Estimated by a model fitted to DFT

{"formula": "R-3c LaCuO3(11-20) on P4/mmm MnAl(001)", "xc": "estimated r2SCAN+rVV10", "ideal work of separation [J/m2]": 4.28}
{"formula": "F-43m InP(110) on Fm-3m Rb2Te(110)", "xc": "estimated r2SCAN+rVV10", "ideal work of separation [J/m2]": 0.52}
{"formula": "L10 NbIr(110)/orthorhombic V₆Si₅(010) interface", "xc": "estimated r2SCAN+rVV10", "ideal work of separation [J/m2]": 4.86}
{"formula": "Pb(001) deposited on PbWO₄(001) (scheelite type)", "xc": "estimated r2SCAN+rVV10", "remark": "this method failed a lab check: a work of adhesion's change between two substrates", "ideal work of separation [J/m2]": 0.42}
{"formula": "P63/mmc Ti(0001) on Pm-3m TbHg(100)", "xc": "estimated r2SCAN+rVV10", "ideal work of separation [J/m2]": 3.11}
{"formula": "cubic LaB₆(111)/monoclinic MnPS₃(001) interface", "xc": "estimated r2SCAN+rVV10", "remark": "this method failed a lab check: work of separation", "ideal work of separation [J/m2]": 0.52}
{"formula": "hexagonal Co(0001)/tetragonal LiOH(001) interface", "xc": "estimated r2SCAN+rVV10", "remark": "this method failed a lab check: work of separation", "ideal work of separation [J/m2]": 0.28}
{"formula": "antifluorite Rh₂P(100)/D022 NbGa₃(101) interface", "xc": "estimated r2SCAN+rVV10", "ideal work of separation [J/m2]": 4.32}
{"formula": "tetragonal SrGa₄(101)/α2-Ti₃Al(101̄0) interface", "xc": "estimated r2SCAN+rVV10", "ideal work of separation [J/m2]": 3.15}
{"formula": "Pt(111) deposited on KMgF₃(110) (cubic perovskite type)", "xc": "estimated r2SCAN+rVV10", "remark": "this method failed a lab check: a work of adhesion's change between two substrates", "ideal work of separation [J/m2]": 0.52}
{"formula": "rhombohedral Bi(011̄2)/tetragonal PdHg(101) interface", "xc": "estimated r2SCAN+rVV10", "ideal work of separation [J/m2]": 1.34}
{"formula": "Pm-3m LaPb3(110) on I4/mcm Mo5Si3(110)", "xc": "estimated r2SCAN+rVV10", "ideal work of separation [J/m2]": 2.35}
{"formula": "L10 NbIr(101)/orthorhombic BaPd(010) interface", "xc": "estimated r2SCAN+rVV10", "ideal work of separation [J/m2]": 1.89}
{"formula": "cubic CdS(110)/tetragonal ZnGa₂Te₄(100) interface", "xc": "estimated r2SCAN+rVV10", "ideal work of separation [J/m2]": 0.23}
{"formula": "tetragonal NbTe₄(100)/orthorhombic InOF(011) interface", "xc": "estimated r2SCAN+rVV10", "remark": "this method failed a lab check: work of separation", "ideal work of separation [J/m2]": 0.44}
{"formula": "P42/n Nb3Si(110) on I4/mmm In(101)", "xc": "estimated r2SCAN+rVV10", "ideal work of separation [J/m2]": 2.77}